Crystal & Theory & Remark & Predicted gap with tail states [eV] \\
\hline
Ga–Y–O glass (35.2 at.% Ga, 4.8 at.% Y and 60 at.% O) & ML-r²SCAN & a learned potential made the glass & 3.30 \\